According to ML-r2SCAN meta-GGA, Am1 Ce5 N12 Re3 (Pm, monoclinic) has a ΔHf of -1.20 eV atom⁻¹.
According to ML-r2SCAN meta-GGA, Ba6 Br2 F25 H1 Ra2 Zr3 (P-1, triclinic) has a ΔHf of -3.92 eV atom⁻¹.
According to ML-r2SCAN+U+rVV10, As1 I6 K1 Mn1 (P312, trigonal) has a ΔHf of -0.72 eV atom⁻¹.
At the ML-r2SCAN meta-GGA level, I1 Lu4 Ni3 Si3 (Pmm2, orthorhombic) shows a ΔHf of -0.87 eV atom⁻¹.
At the ML-r2SCAN meta-GGA level, Ni1 O2 Sr1 (P3121, trigonal) shows a ΔHf of -2.00 eV atom⁻¹.
At the ML-HSE06 hybrid DFT level, TiCu4SiO8 (Imm2) shows a ΔHf of -1.69 eV atom⁻¹.
At the ML-r2SCAN meta-GGA level, Ca1 Ga1 I3 (Cmcm, orthorhombic) shows a ΔHf of -1.22 eV atom⁻¹.
According to ML-r2SCAN meta-GGA, Ca1 Hf1 Sc10 (Pmmm, orthorhombic) has a ΔHf of 0.10 eV atom⁻¹.
At the ML-DFT (PBEsol) level, B1 Se1 Ti2 (P63/mmc, hexagonal) shows a ΔHf of -1.02 eV atom⁻¹.
According to ML-r2SCAN+rVV10, Pb1 Pd1 Sb5 Se2 Te11 (P4/nmm, tetragonal) has a ΔHf of -0.15 eV atom⁻¹.
According to ML-r2SCAN+rVV10, Ag2 Cs1 I4 Na1 (Fmmm, orthorhombic) has a ΔHf of -0.91 eV atom⁻¹.
According to ML-r2SCAN+rVV10, In1 Sb2 Tc3 (Cmcm, orthorhombic) has a ΔHf of 0.03 eV atom⁻¹.
According to ML-optB86b-vdW, Co2 Cu1 Mo6 S8 (Fdd2, orthorhombic) has a ΔHf of -0.58 eV atom⁻¹.
According to ML-rev-vdW-DF2, Al1 Cl2 Te2 Y1 (P2/c, monoclinic) has a ΔHf of -1.44 eV atom⁻¹.
According to ML-r2SCAN meta-GGA, Cr1 Ga1 Y1 (Pnma, orthorhombic) has a ΔHf of -0.40 eV atom⁻¹.
According to ML-r2SCAN meta-GGA, Au1 F1 O2 Sr2 (R-3m, rhombohedral) has a ΔHf of -2.59 eV atom⁻¹.
At the ML-r2SCAN meta-GGA level, Al2 Be1 N4 Sn1 (Cm, monoclinic) shows a ΔHf of -0.99 eV atom⁻¹.
At the ML-rev-vdW-DF2 level, Ag2 Al1 Bi1 P2 S8 (P-1, triclinic) shows a ΔHf of -0.41 eV atom⁻¹.
At the ML-r2SCAN meta-GGA level, C3 Ta1 Zr2 (I4/mmm, tetragonal) shows a ΔHf of -0.92 eV atom⁻¹.
At the ML-r2SCAN meta-GGA level, Bi8 Ga1 Se32 Sr8 Y7 (Cm, monoclinic) shows a ΔHf of -1.54 eV atom⁻¹.
According to ML-r2SCAN+U, Cr1 Ga2 O8 Ti2 (C2/m, monoclinic) has a ΔHf of -2.64 eV atom⁻¹.
At the ML-r2SCAN+U level, Co2 Ni1 O8 V2 (P21, monoclinic) shows a ΔHf of -1.86 eV atom⁻¹.
According to ML-r2SCAN meta-GGA, H6 Mn1 Na1 Sr2 (P-1, triclinic) has a ΔHf of -0.40 eV atom⁻¹.
At the ML-r2SCAN meta-GGA level, Pd4 Y3 Zn2 (C2/m, monoclinic) shows a ΔHf of -0.79 eV atom⁻¹.
According to ML-HSEsol, Be8 Cd7 Ge1 P32 Te16 (P-4, tetragonal) has a ΔHf of -0.18 eV atom⁻¹.
At the ML-r2SCAN meta-GGA level, C2 Hf2 In2 Nb1 Pt1 (C2, monoclinic) shows a ΔHf of -0.72 eV atom⁻¹.
At the ML-r2SCAN+rVV10 level, Ba16 Ge7 Hf1 S32 (P1, triclinic) shows a ΔHf of -1.79 eV atom⁻¹.
At the ML-optB86b-vdW level, BaBi4Te7 (P-3m1) shows a ΔHf of -0.46 eV atom⁻¹.
At the ML-r2SCAN meta-GGA level, Au1 K2 Sb1 (Cmcm, orthorhombic) shows a ΔHf of -0.59 eV atom⁻¹.
According to ML-r2SCAN meta-GGA, Al6 Sc1 Y1 (P4/mmm, tetragonal) has a ΔHf of -0.41 eV atom⁻¹.
According to ML-r2SCAN meta-GGA, Pt3CuSn3 (Cmmm) has a ΔHf of -0.42 eV atom⁻¹.
According to ML-r2SCAN meta-GGA, Au7 Sn2 Zn2 (C2/m, monoclinic) has a ΔHf of -0.05 eV atom⁻¹.